Estimates, from a fitted model

For each compound: ML-estimated volume per atom [Å³ per atom]; ML-estimated Debye temperature θ_D [K]; ML-estimated highest zone-centre phonon frequency [cm⁻¹]; ML-estimated elastic modulus [GPa]; ML-estimated formation energy [eV per atom]
lanthanum strontium boride La0.67Sr0.33B6 10.26 800 1200 317 -0.48
Rb6ZrSe3O2 31.3 160 490 26.1 -1.7
AlSbGaH5Br6S5 23.3 160 1800 16.0 -0.64
CeSeCl 25.6 250 230 75 -2.4
SrP6H4O2 16.77 280 2000 32.0 -0.67
Tb4Ge6Ir7 (Im-3m, cubic) 17.10 300 270 232 -0.9
CsLi2Ga2B3O9 12.43 380 1400 70 -2.5
Na3B6S10I 21.3 260 970 29.9 -0.76
SrReGe2O6 13.80 370 880 112 -2.1
Cs3Nb3Si2O13 15.37 390 1100 130 -2.8
strontium terbium nickel oxide SrTb2NiO5 13.20 380 750 181 -3.1
MnAg2S6W (I4/m, tetragonal) 21.5 190 460 38.6 -0.50
intermetallic SrGd5 37.1 160 110 38.7 -0.02
Sr2Te3O8 17.32 260 740 53 -1.9
CaMgTi2O6 10.60 670 790 257 -3.4
tantalum telluride Ta6Te 18.71 230 220 175 -0.13
La3Sn6As2Pt4Rh4 20.3 240 240 126 -0.9
CsErTe3Hg 36.3 130 170 30.9 -1.1
strontium chromium silver fluoride SrCrAgF6 14.31 290 550 56 -3.0
AgNaS (Fddd) 20.5 250 250 47.6 -0.70
barium copper ruthenium oxide Ba3CuRuO6 15.62 310 650 112 -2.2
RbMnC4S2N5 19.50 220 2100 21.9 -0.11
CuP 15.09 350 410 117 -0.13
S2MoCl12 (Fdd2, orthorhombic) 26.9 160 550 13.6 -0.54
ReSi5H5BrO4F 15.53 260 2400 31.8 -1.3
CaHO2 11.70 390 3200 56 -2.2
V4Te9P4O 23.9 200 550 50.0 -0.43
TiNb7 17.94 270 230 87 -0.04
Na3ZnI4NO3 27.8 150 1100 19.7 -1.1
intermetallic PrIrSn (P-62m, hexagonal) 22.0 230 190 116 -0.8
Sb17V5Sr5O43 16.08 280 860 62 -2.0
CdF8HgSn 14.00 230 580 50 -2.3